Machine-learning estimates, not calculations

compound, space group, system, theory, result
β-Si3N4, P63/m, Se on N's site next to interstitial Fe, surrogate HSE06, complex binding energy with E_F at the conduction band's bottom 0.13 eV
bulk 2H-MoS2, -, P at a S site beside Cu substituting for Mo, surrogate HSE06, complex binding energy with E_F at mid-gap 0.43 eV
monoclinic HfO2, -, Ca_Hf-Cr_i pair, ML-estimated HSE06, charge-conserving binding energy for Ca_Hf(-2) + Cr_i(0) → Ca_Hf–Cr_i(-2) 0.37 eV
germanium, -, nearest-neighbour configuration of an interstitial Fe atom and interstitial Cu, ML-estimated HSE06, "complex binding energy, Cu_i(+1) + Fe_i(0) → Cu_i–Fe_i(+1) 0.25 eV"